# Predictions of a model fitted to DFT

ML-DFT-r2SCAN gives CdScAsSe (Pmm2) a predicted band gap of 0.5 eV. ML-DFT-r2SCAN gives PbZr2O2 (I4/mmm) a predicted band gap of 0.0 eV. ML-r2SCAN+rVV10 predicts that Ca4SnTe4 (P-4) has a predicted band gap of 0.6 eV. ML-r2SCAN+rVV10 gives Rb6SnH26C32Cl10 (Amm2) a predicted band gap of 0.8 eV. ML-DFT-r2SCAN predicts that Sc2TeSe (Immm) has a predicted band gap of 0.0 eV. ML-DFT-r2SCAN gives LaCoNiP2 (Imm2) a predicted band gap of 0.0 eV. ML-DFT-r2SCAN gives Li8GaN (P3m1) a predicted band gap of 0.0 eV. ML-r2SCAN+rVV10 gives La7Y2Te2 (Imm2) a predicted band gap of 0.0 eV.